Rough figures, taken from calculations and perturbed at random

crystal  symmetry  case  method  remark  result
zinc-blende ZnS  -  complex of a missing Zn atom and a missing Zn atom  approximate HSE06  v_Zn–v_Zn can rearrange into a lower defect  binding energy for v_Zn′′ + v_Zn× → (v_Zn–v_Zn)′′ (positive if bound) 0.92 eV
hexagonal La2O3  P-3m1  Al on La's site next to Sr on La's site  approximate HSE06  -  binding energy for neutral defects (positive if bound) 0.28 eV
monoclinic HfO2  P21/c  Mg on Hf's site next to a vacancy of O  approximate HSE06  -  binding energy for Mg_Hf′′ + v_O• → (Mg_Hf–v_O)′ (positive if bound) 0.48 eV
GaSb-I  -  complex of an interstitial H atom and a substitutional Zn impurity at the Ga site  approximate HSE06  -  binding energy for neutral defects (positive if bound) 1.5 eV